Output of a DFT surrogate (not first-principles results):

## As3 Ge2 Li1 Zn2 (001) (No. 5)
ML-r2SCAN+rVV10 results
specific surface energy: 0.7 J/m^2

## YbSi2(11-20)/Fe3Al2Si4(001), coincidence cell 2
ML-r2SCAN+rVV10 results
remark: this method failed a lab check
work of separation: 2.6 J/m^2

## Ba1 Ca2 O8 Si2 Sr1 (No. 147), silicon vacancy
ML-hybrid DFT (HSE06) results
remark: further charges may be stable
(+1/0) donor level above the valence band: 1.9 eV

## Sc1 Se2 Y1 (02-21) (No. 160)
ML-DFT (r2SCAN) results
specific surface energy: 0.9 J/m^2

## amorphous Ge34Sn8Te58
ML-r2SCAN with HSE06's shift results
remark: a learned potential made the glass; this method failed a lab check
predicted Tauc gap: 0.3 eV

## a-Y0.39Ge0.27Si0.23La0.11O1.75
ML-r2SCAN+rVV10 results
remark: a learned potential made the glass
E-modulus: 89 GPa

## Al2 Ge1 Te1 (110) (No. 122)
ML-r2SCAN+rVV10 results
specific surface energy: 0.8 J/m^2

## film of amorphous Nb0.8Hf0.2O2.06N0.23 on 4H-SiC
ML-r2SCAN with hybrid band edges results
remark: a learned potential made the glass; this method failed a lab check
conduction-band edge of the insulator above that of the semiconductor: -0.4 eV

## β-Ga1.5In0.5O3/β-Ga1.25Al0.75O3 heterojunction (substrate: β-Al0.25In0.25Ga1.5O3(010))
an ML model of a dielectric-dependent hybrid+SOC results
remark: this method failed a lab check
valence-band edge of the first layer above that of the second layer: 0.0 eV

## Ba2 Co1 O6 Te1 (No. 225)
ML-r2SCAN+U results
bulk elastic modulus: 132 GPa

## Ca2 Ga1 Pt2 (No. 15)
ML-DFT (r2SCAN) results
predicted E_gap: 0.0 eV

## Zr(0001)/RbTbS2(0001)
ML-r2SCAN+rVV10 results
remark: this method failed a lab check
work of separation: 0.2 J/m^2

## Fe2 O12 Os2 Zr3 (No. 65)
ML-HSEsol results
E_form: -2.3 eV/atom

## AlGaNiO6 (P42/mnm), neutral O vacancy, O-rich
ML-r2SCAN+U results
formation energy: 0.8 eV

## film of amorphous BaSiO3 on 4H-SiC
ML-r2SCAN with hybrid band edges results
remark: a learned potential made the glass; this method failed a lab check
conduction-band edge of the insulator above that of the semiconductor: 1.4 eV

## C2 Na1 (No. 227)
ML-DFT (r2SCAN) results
resistivity ρ at 300 K: 13 micro-ohm cm